| Formula | Space group | System | Theory | Result |
|---|---|---|---|---|
| (31-1)-oriented monoclinic Ti4BN2 surface | C2/m, monoclinic | - | ML-RPBE | sulfur adsorption energy calculated with the RPBE functional -3.03 eV |
| (001)-oriented tetragonal TiTa2V2Ni14Te surface | I4mm, tetragonal | - | ML-r²SCAN | E_ads of OH (r2SCAN) 0.58 eV |
| (201)-oriented cubic V6SiSb surface | Pm-3, cubic | - | ML-r²SCAN | E_ad of H using r²SCAN -1.19 eV |
| CuBi | P63/mmc | (20-21) surface | ML-RPBE | oxygen adsorption energy calculated with the RPBE functional 1.26 eV |
| (110)-oriented tetragonal CaMg6In4Sb7Pd4 surface | I4/mmm, tetragonal | - | ML-RPBE | ΔE_HCOO* (RPBE) -1.98 eV |
| (010)-oriented monoclinic Ge5SeO4 surface | P2_1/c, monoclinic | - | an ML model of the study of adsorption in HSE06+D4 (starting from r2SCAN+rVV10's structures) | HSE06+D4 adsorption energy of oxygen 1.57 eV |
| (100)-oriented monoclinic AuZn11In surface | C2/m, monoclinic | - | an ML model of the study of adsorption in HSE06+D4 (starting from r2SCAN+rVV10's structures) | HSE06+D4 adsorption energy of oxygen 0.28 eV |
| (11-20)-oriented hexagonal HfAu2 surface | P6_222, hexagonal | - | ML-RPBE | ΔE_OH* (RPBE) -1.56 eV |
| (101)-oriented tetragonal Sc5InGe2 surface | I4/mcm, tetragonal | - | an ML model of the study of adsorption in HSE06 (starting from r2SCAN's structures) | CO adsorption energy (HSE06) -3.04 eV |
| CaNiPd3S8 | R-3m | (10-14) surface | ML-RPBE | hydrogen adsorption energy calculated with the RPBE functional -0.31 eV |
| (001)-oriented orthorhombic Ce4Co3Bi7 surface | Immm, orthorhombic | - | ML-RPBE | hydrogen adsorption energy calculated with the RPBE functional -0.27 eV |
| (110)-oriented monoclinic CaFeScO4 surface | C2, monoclinic | - | an ML model of the study of adsorption in HSE06 (starting from r2SCAN's structures) | DFT-HSE06 adsorption energy of atomic hydrogen -0.57 eV |
| (10-10)-oriented hexagonal Ti2AlC surface | P6_3/mmc, hexagonal | - | ML-r²SCAN | E_ad of H using r²SCAN -0.89 eV |
| (103)-oriented tetragonal ScZn3Ni3Sb surface | I4/mmm, tetragonal | - | an ML model of the study of adsorption in HSE06 (starting from r2SCAN's structures) | DFT-HSE06 adsorption energy of atomic sulfur -2.23 eV |
| (010)-oriented orthorhombic Ge2TiO6 surface | Cmmm, orthorhombic | - | an ML model of the study of adsorption in HSE06+D4 (starting from r2SCAN's structures) | HSE06+D4 adsorption energy of fluorine 1.82 eV |
| (110)-oriented tetragonal Mn9Ge4B2 surface | I-42m, tetragonal | - | ML-r²SCAN | E_ad of O using r²SCAN -0.91 eV |
| TiSi15C16 | I-43m | (110) surface | an ML model of the study of adsorption in HSE06 (starting from r2SCAN's structures) | H2O adsorption energy (HSE06) -1.27 eV |
| Ba4Ag2O | P21/m | (12-1) surface | ML-r²SCAN | E_ads of H2O (r2SCAN) -0.79 eV |
| SrGa4O7 | C2/c | (100) surface | ML-RPBE | ΔE_CO* (RPBE) -0.46 eV |
| (110)-oriented tetragonal ordered Ge0.5Si0.5 surface | I4mm, tetragonal | - | an ML model of the study of adsorption in HSE06+D4 (starting from r2SCAN's structures) | HSE06+D4 adsorption energy of hydrogen -0.51 eV |
| (010)-oriented orthorhombic Ni3SnAs2Pd6 surface | Amm2, orthorhombic | - | ML-BEEF-vdW, on RPBE's structures | N adsorption energy (BEEF-vdW) 1.41 eV |
| (112)-oriented tetragonal LiBa2N surface | P4_2/nmc, tetragonal | - | ML-r²SCAN | E_ad of F using r²SCAN -3.09 eV |
| (100)-oriented cubic PdRh2S4 surface | Fd-3m, cubic | - | ML-RPBE | sulfur adsorption energy calculated with the RPBE functional 0.05 eV |
| AuSb2 | Pnnm | (110) surface | ML-RPBE | nitrogen adsorption energy calculated with the RPBE functional 1.72 eV |
| (0001)-oriented rhombohedral Rh2Pd3 surface | R-3m, rhombohedral | - | ML-RPBE | hydrogen adsorption energy calculated with the RPBE functional -0.30 eV |
| (0001)-oriented hexagonal Ti2CSe surface | P6_3/mmc, hexagonal | - | ML-r²SCAN | E_ad of O using r²SCAN -2.32 eV |
| (113)-oriented tetragonal La4Co3Sn surface | P4/mmm, tetragonal | - | ML-RPBE | ΔE_CO* (RPBE) -1.94 eV |
| (111)-oriented cubic TaRu7 surface | Fm-3m, cubic | - | ML-RPBE | ΔE_OH* (RPBE) -0.55 eV |
| (011)-oriented monoclinic Sm6ZrNpSn2O18 surface | P2_1/c, monoclinic | - | an ML model of the study of adsorption in HSE06+D4 (starting from r2SCAN's structures) | CO adsorption energy (HSE06+D4) -0.80 eV |
| YHf2O3 | P-3m1 | (10-12) surface | an ML model of the study of adsorption in HSE06 (starting from r2SCAN's structures) | OH adsorption energy (HSE06) -2.15 eV |
| (10-14)-oriented rhombohedral SnP2S6 surface | R3, rhombohedral | - | ML-r²SCAN | E_ads of CO (r2SCAN) -0.38 eV |
| (11-23)-oriented rhombohedral BaLa2Ru surface | R3m, rhombohedral | - | ML-RPBE | sulfur adsorption energy calculated with the RPBE functional -2.98 eV |